Predictions of a model fitted to DFT for real and hypothetical materials (not calculations)

ML-r2SCAN+rVV10 run on As (0001)/single-layer WS2 contact finished: unrelaxed work of separation = 0.3 J/m²
ML-r2SCAN+rVV10 run on monoclinic GeIrSe4 (C2/m, No. 12) finished: plasma frequency = 2.8 eV